ML-r²SCAN gives Pd15CsB2S2 (C2, No. 5) a B0 of 79 GPa.

ML-GGA-PBEsol gives PbHf2At2 (I4/mmm) a predicted band-gap energy of 0.00 eV.

ML-r²SCAN predicts that VLi3Te3O (I-43m, No. 217) has a hole effective mass of 1.01 mₑ.

an ML model of a dielectric-dependent hybrid + SOC predicts that the interface of PbSnO3 with YLuO3 (substrate: PbSnO3(001)) (remark: this method failed a lab check) has a valence-band offset (first layer minus the second layer) of 0.18 eV.

ML-HSE predicts that a S atom occupying a F lattice site (S_F) in YbKRb2F6 (P2_1/c, No. 14) (remark: further charges may be stable) has an acceptor ionization energy (-/0) of 4.29 eV.

ML-r2SCAN+rVV10 with HSE06 band edges predicts that a F monovacancy (V_F) in CH10AlFN2O6As2 (Cmcm, No. 63) (remark: further charges may be stable) has an acceptor ionization energy (-/0) of 5.19 eV.

ML-HSE06 + SOC gives the interface of In0.625Al0.375As0.5Sb0.5 with In0.0625Al0.25Ga0.6875Sb (substrate: In0.125Al0.875Sb(001)) (remark: this method failed a lab check) a valence-band offset (first layer minus the second layer) of -0.31 eV.

ML-r2SCAN+rVV10 gives Cu4U2ZrBa3Te10 (C2/m, No. 12) a modulus of elasticity in shear of 23.4 GPa.

ML-r2SCAN+rVV10 gives 1L-PdS2 on a Pt(100) electrode a work of adhesion W_adh for rigid separation of 1.92 J m⁻².

ML-r²SCAN gives BaAu4Al4 (I4/m) a ħω_p of 2.89 eV.

ML-r2SCAN+rVV10 with HSE06 band edges gives 1L-GaS on a Cu(111) electrode (remark: this method failed a lab check) a Schottky barrier to the conduction band of 0.55 eV.

ML-GW (G0W0 from HSE06) gives K4C2N2O (Pbam, No. 55) a predicted band-gap energy of 6.87 eV.